Values estimated by a neural network for materials that may not exist (not calculations)

ML-HSE06 hybrid DFT gives Zn on Mg's site in MgCd2Se3 [P63mc] (remark: further charges may be stable) an ε(+/0) − Ev of 0.0 eV.
ML-HSE06 hybrid DFT predicts that a Ge-on-In antisite defect (GeIn) in Li2InAlGe2 [P-4m2, no. 115] (remark: further charges may be stable) has an ε(+/0) − Ev of 0.4 eV.
ML-HSE06 hybrid DFT gives a Ni-on-Si substitution (NiSi) in Cd2GeSiP4 [I-4, no. 82] (remark: further charges may be stable) an ε(+/0) − Ev of 0.1 eV.
ML-HSE06 hybrid DFT gives a Li-on-Sr substitution (LiSr) in Sr2GaAlSe5 [Cmc2_1, no. 36] (remark: further charges may be stable) an ε(+/0) − Ev of 0.2 eV.
ML-HSE06 hybrid DFT gives a La-on-Al substitution (LaAl) in Ga7AlO12 [P-1, no. 2] (remark: further charges may be stable) an ε(+/0) − Ev of 0.8 eV.
ML-HSE06 hybrid DFT predicts that C on N's site in Al17O21N3 [P1] (remark: further charges may be stable) has an ε(+/0) − Ev of 1.4 eV.
ML-r2SCAN with HSE06 band edges predicts that an Au-on-O substitution (AuO) in monosodium phosphoramidate [P6_3, no. 173] (remark: further charges may be stable) has an ε(+/0) − Ev of 2.8 eV.
ML-r2SCAN with HSE06 band edges gives a P-on-Na antisite defect (PNa) in NaP2 [C2/m, no. 12] (remark: further charges may be stable) an ε(+/0) − Ev of 0.6 eV.